compound  theory  remark  barrier height ΦBn [eV]
DyNiSb(110) [F-43m] with a PdCoO2(0001) [R-3m] overlayer  ML-r2SCAN+rVV10 with HSE06 band edges  this method failed a lab check; 4f levels left out  0.3
LuNiSb(110) [F-43m] with an Al(110) [Fm-3m] overlayer  ML-r2SCAN+rVV10 with HSE06 band edges  this method failed a lab check  0.2
SrCO3(101) [Pnma] with a Ni2Si(001) [Pnma] overlayer  ML-r2SCAN+rVV10 with HSE06 band edges  this method failed a lab check  2.5
Fd-3m ZrMo2(110) on I-42m Hf3SiO8(101)  ML-r2SCAN+rVV10 with HSE06 band edges  this method failed a lab check  1.9
ZnSnP2(110) [I-42d] with a ZrTe(10-10) [P-6m2] overlayer  ML-r2SCAN+rVV10 with HSE06 band edges  this method failed a lab check  0.9
R-3m PtCoO2(01-12) on P4/nmm Ba2OTe(001)  ML-r2SCAN+rVV10 with HSE06 band edges  this method failed a lab check  1.2
P63/mmc Ti2AlC(0001) on Ima2 Sr2In2O5(100)  ML-r2SCAN+rVV10 with HSE06 band edges  this method failed a lab check  0.0
Fm-3m Au(100) on Fm-3m CaO(100)  ML-r2SCAN+rVV10 with HSE06 band edges  this method failed a lab check  3.4
CaSe(100) [Fm-3m] with a TiH2(101) [I4/mmm] overlayer  ML-r2SCAN+rVV10 with HSE06 band edges  this method failed a lab check  0.9
YScO3(001) [Pnma] with an YSi2(001) [I41/amd] overlayer  ML-r2SCAN+rVV10 with HSE06 band edges  this method failed a lab check  2.6
MgIn2S4(100) [Fd-3m] with a SrPd5(10-10) [P6/mmm] overlayer  ML-r2SCAN+rVV10 with HSE06 band edges  this method failed a lab check  0.4
MnO2(100) [P42/mnm] with a Ti(0001) [P63/mmc] overlayer  ML-r2SCAN+rVV10 with HSE06 band edges  this method failed a lab check  0.1
Sb2Se3(100) [Pnma] with an Ir(110) [Fm-3m] overlayer  ML-r2SCAN+rVV10 with HSE06 band edges  this method failed a lab check  0.8
4H SiC(11-20) with a Ta2Se3(10-1) [P21/m] overlayer  ML-r2SCAN+rVV10 with HSE06 band edges  this method failed a lab check  1.8
MgTa2O6(100) [P42/mnm] with a Cr2AlC(0001) [P63/mmc] overlayer  ML-r2SCAN+rVV10 with HSE06 band edges  this method failed a lab check  0.8
Sb2Te3(0001) [R-3m] with a ThSe(100) [Fm-3m] overlayer  ML-r2SCAN+rVV10 with HSE06 band edges  this method failed a lab check  -0.4